Estimates from a network trained on simulations for real and hypothetical materials

| Crystal | Symmetry | Case | Method | Remark | Result |
|---|---|---|---|---|---|
| (11-1) BaPt4As6 surface | C2/c | - | ML-DFT-r2SCAN | - | surface energy σ 1.10 J/m^2 |
| Nb3CrMn2C | Fd-3m | (311) surface | ML-DFT-PBEsol | - | surface energy σ 3.17 J/m^2 |
| (11-20) Ba2TaMn2GaO9 surface | R3m | - | ML-RPBE | - | H adsorption energy (RPBE) -0.80 eV |
| a-Ga0.8Ti0.2O1.6 deposited on GaN | - | - | ML-r2SCAN with hybrid band edges | a learned potential made the glass; this method failed a lab check | conduction band lineup (Ga0.8Ti0.2O1.6 measured from GaN) 0.94 eV |
| Zn7P10 | Fdd2 | C on P's site, in the growth that favours it most | ML-r2SCAN with HSE06 band edges | further charges may be stable | defect formation energy at mid-gap 1.84 eV |
| Y2SnLa2 | P4/mbm | (310) surface | ML-DFT-r2SCAN | - | work function 3.04 eV |
| Cs2LuF5 | Pmma | - | ML-DFT-r2SCAN | - | effective hole mass 15.9 m_e |
| TaNbCrSi2 | R3m | - | ML-DFT-r2SCAN | - | shear modulus 113 GPa |
| Mn7Cd3Bi6F40 | C2/m | - | ML-r2SCAN+U+rVV10 | - | heat of formation -2.73 eV atom⁻¹ |
| La6Cu2Ag | Immm | - | ML-DFT-r2SCAN | - | plasma energy ħω_p 1.90 eV |
| Bi0.5La0.5InO3/SrZrO3 heterojunction, coherently strained to (001)-oriented KTa0.75Nb0.25O3 | - | - | an ML model of a dielectric-dependent hybrid+SOC | this method failed a lab check | conduction band lineup (SrZrO3 measured from La0.5Bi0.5InO3) 0.66 eV |
| BaB12H12 | P31c | - | ML-DFT-r2SCAN | - | static dielectric constant ε0 4.45 |
| Co5Te4Mo6Cl2O22 | P21/m | - | ML-r2SCAN+U+rVV10 | - | effective hole mass 6.4 m_e |
| 1L HfS2/Sb(0001) | - | - | ML-r2SCAN+rVV10 with HSE06 band edges | this method failed a lab check | n-type SBH 0.24 eV |
| a-(SnO2)0.619(In2O3)0.148(Ga2O3)0.142(SiO2)0.09 | - | - | ML-r2SCAN+rVV10 | a learned potential made the glass | Young's modulus 118 GPa |
| Ru4Ir5 | I4/mmm | - | ML-DFT-r2SCAN | - | shear modulus 241 GPa |
| Hf6Ta4Zn3In5Au2 | Pnma | - | ML-DFT-r2SCAN | - | plasma energy ħω_p 2.20 eV |
| InAs/CdS0.375Se0.625 on GaSb(001) | - | - | ML-HSE06+SOC | this method failed a lab check | valence band lineup (InAs measured from CdS0.375Se0.625) 0.89 eV |
| C6H8BrVO | P21/c | - | ML-r2SCAN+rVV10 | - | average electron effective mass 17.7 m_e |
| MgGa2SnAs4 | I-42m | - | ML-HSEsol | - | high-frequency dielectric constant 10.4 |
| LiBaB9O15 | R3c | - | ML-DFT-r2SCAN | - | effective hole mass 15.9 m_e |
| MnGaN | Pnma | - | ML-DFT-r2SCAN | - | plasma energy ħω_p 2.74 eV |
| Hf4Ta5 | I4/mmm | - | ML-DFT-r2SCAN | - | shear modulus 50 GPa |
| Zr3Mo deposited on a-HfO2 | - | - | ML-DFT-r2SCAN | a learned potential made the glass; this method failed a lab check | effective work function of the metal on the dielectric 3.52 eV |